Estimates for ideal, clean interfaces

| Compound | Method | Remark | Interfacial work of separation [J/m^2] |
|---|---|---|---|
| NiAl(110)/Pd₃Sn(111) | estimated r²SCAN+rVV10 | - | 2.9 |
| BiTi₈O₇(010)/Li₂Te(111) | estimated r²SCAN+rVV10 | this method failed a lab check: work of separation | 0.57 |
| W(110) on TiAl-ended Ti3AlC(001) (antiperovskite structure) | estimated r²SCAN+rVV10 | this method has passed no lab check, and failed one on pairs that react | 4.16 |
| YPtSb(100)/AgAlTe₂(101) | estimated r²SCAN+rVV10 | - | 1.09 |
| Pt₃Si(111̄)/Na₃P(101̄0) | estimated r²SCAN+rVV10 | this method failed a lab check: work of separation | 1.61 |
| R32 Ni3S2(10-11) on P4/nmm ThOTe(001) | estimated r²SCAN+rVV10 | this method failed a lab check: work of separation | 0.88 |
| Au(001) on MgF2(101) (rutile structure) | estimated r²SCAN+rVV10 | this method failed a lab check: a work of adhesion's change between two substrates | 0.47 |
| Ti(0001)/YB₆(110) | estimated r²SCAN+rVV10 | - | 4.6 |
| P-6m2 TaN(10-10) on I4/mcm BaTe2(101) | estimated r²SCAN+rVV10 | this method failed a lab check: work of separation | 0.67 |
| CaCl₂(100)/LaSeF(101̄0) | estimated r²SCAN+rVV10 | - | 0.44 |
| Ru(101̄1)/CdP₂(110) | estimated r²SCAN+rVV10 | this method failed a lab check: work of separation | 2.76 |
| P-6m2 ZrTe(11-20) on Fm-3m Ir(110) | estimated r²SCAN+rVV10 | - | 3.88 |
| CdTe(110)/BaS(100) | estimated r²SCAN+rVV10 | - | 0.43 |
| TaSe₃(001)/AuSn(101̄1) | estimated r²SCAN+rVV10 | - | 0.77 |
| V₂AlC(0001)/K₂PtCl₆(111) | estimated r²SCAN+rVV10 | this method failed a lab check: work of separation | 1.94 |
| YCu₅(101̄0)/NdOBr(001) | estimated r²SCAN+rVV10 | this method failed a lab check: work of separation | 0.57 |
| Pr₂O₂Te(101)/SrCaSi(001) | estimated r²SCAN+rVV10 | - | 0.88 |
| ZrSi(010)/GeAsSe(001) | estimated r²SCAN+rVV10 | this method failed a lab check: work of separation | 0.77 |
| P4/nmm PrSF(001) on I-4 ZnAl2Se4(100) | estimated r²SCAN+rVV10 | - | 0.32 |
| Ni₂B(211)/BP(100) | estimated r²SCAN+rVV10 | this method failed a lab check: work of separation | 3.68 |
| P6/mmm TaB2(10-12) on Immm Ti3B4(001) | estimated r²SCAN+rVV10 | - | 4.85 |
| Sb(0001) on Na2O(111) (antifluorite structure) | estimated r²SCAN+rVV10 | this method failed a lab check: a work of adhesion's change between two substrates | 0.34 |
| LaS(100)/NbP(001) | estimated r²SCAN+rVV10 | - | 2.23 |
| Ni(110)/Ni₃Se₂(101̄1) | estimated r²SCAN+rVV10 | - | 2.47 |
| ThN(111)/Ca₃GeO(121) | estimated r²SCAN+rVV10 | this method failed a lab check: work of separation | 1.15 |
| PbSe(110)/CaTiO₃(001) | estimated r²SCAN+rVV10 | - | 0.51 |
| I4/m Ba2CaWO6(001) on Pm-3m CsCl(110) | estimated r²SCAN+rVV10 | - | 0.49 |
| CoSi₂(111)/V₃Ge(111) | estimated r²SCAN+rVV10 | - | 4.97 |
| Pnma Cr3C2(001) on F-43m BeTe(100) | estimated r²SCAN+rVV10 | this method failed a lab check: work of separation | 2.5 |
| NbB(010)/MgSb₂O₆(100) | estimated r²SCAN+rVV10 | this method failed a lab check: work of separation | 3.96 |
| Fm-3m Ni(110) on Im-3m Mo(110) | estimated r²SCAN+rVV10 | - | 5.08 |
| HoHg(100)/ScPd₃(110) | estimated r²SCAN+rVV10 | - | 3.73 |